Estimated by a model fitted to DFT

| crystal | theory | remark | work of separation [J/m²] |
|---|---|---|---|
| cubic zirconia (111) with a cubic lanthanum phosphide (100) overlayer | surrogate r2SCAN+rVV10 | - | 0.73 |
| molybdenum (110) in contact with diamond-structured carbon (110) | surrogate r2SCAN+rVV10 | this method failed its lab check | 5.64 |
| cubic calcium sulfide (100) with a MoSi2-type TaNi2 (112) overlayer | surrogate r2SCAN+rVV10 | this method failed a lab check: work of separation | 1.28 |
| cubic beryllium sulfide (111)B with a cubic rhodium silicide (111) overlayer | surrogate r2SCAN+rVV10 | this method failed a lab check: work of separation | 2.05 |
| orthorhombic Sr3As4 (010) with an α-Pt2Si (112) overlayer | surrogate r2SCAN+rVV10 | this method failed a lab check: work of separation | 1.53 |
| hexagonal tantalum disilicide (0001) with a rhombohedral B13C2 (0001) overlayer | surrogate r2SCAN+rVV10 | - | 3.55 |
| orthorhombic SrSi6N8 (100) with a trirutile magnesium tantalate (100) overlayer | surrogate r2SCAN+rVV10 | - | 3.17 |
| tetragonal Ba2OTe (001) with a titanium disilicide (010) [Cmcm] overlayer | surrogate r2SCAN+rVV10 | this method failed a lab check: work of separation | 0.91 |
| α-Ta (110) with a hexagonal Pt2Ge (10-11) overlayer | surrogate r2SCAN+rVV10 | - | 4.88 |
| Pm-3m Pd3Sn(110) on P21/c Pt5Se4(001) | surrogate r2SCAN+rVV10 | - | 1.9 |
| fluorite-type praseodymium dihydride (111) with an orthorhombic AuSn4 (010) overlayer | surrogate r2SCAN+rVV10 | - | 1.31 |
| hexagonal Al5C3N (0001) with an orthorhombic germanium selenide (100) overlayer | surrogate r2SCAN+rVV10 | - | 0.59 |
| Cu3Au (111) in contact with Ga-terminated Ti2GaC (0001) | surrogate r2SCAN+rVV10 | this method has passed no lab check, and failed one on pairs that react | 2.85 |
| Cmcm TiSi2(010) on Fm-3m ZrO2(110) | surrogate r2SCAN+rVV10 | this method failed a lab check: work of separation | 2.69 |
| trigonal BaMg2P2 (10-11) with a cubic carbon (111) overlayer | surrogate r2SCAN+rVV10 | - | 1.2 |
| tetragonal Hf3Si2 (111) with a face-centered cubic nickel (100) overlayer | surrogate r2SCAN+rVV10 | - | 4.41 |
| hexagonal nickel nitride (0001) with a hexagonal Sc5Ge3 (0001) overlayer | surrogate r2SCAN+rVV10 | - | 3.95 |
| tetragonal tetrapalladium sulfide (100) with a L12 VRh3 (110) overlayer | surrogate r2SCAN+rVV10 | - | 4.33 |
| rhombohedral LaCuO2 (01-12) with an antiperovskite Ti3AlC (100) overlayer | surrogate r2SCAN+rVV10 | this method failed a lab check: work of separation | 2.21 |
| spinel magnesium orthogermanate (110) with an orthorhombic calcium zirconate (010) overlayer | surrogate r2SCAN+rVV10 | - | 1.38 |
| orthorhombic Y3TaO7 (010) with a tetragonal AgYTe2 (001) overlayer | surrogate r2SCAN+rVV10 | - | 1.22 |
| Mo(110) on Sr-ended SrMoO3(001) (cubic perovskite structure) | surrogate r2SCAN+rVV10 | this method has passed no lab check, and failed one on pairs that react | 1.29 |
| antiperovskite K3OI (110) with an orthorhombic Gd3GaO6 (110) overlayer | surrogate r2SCAN+rVV10 | - | 1.13 |
| iron (110) in contact with nickel monosilicide (011) | surrogate r2SCAN+rVV10 | this method has passed no lab check, and failed one on pairs that react | 3.91 |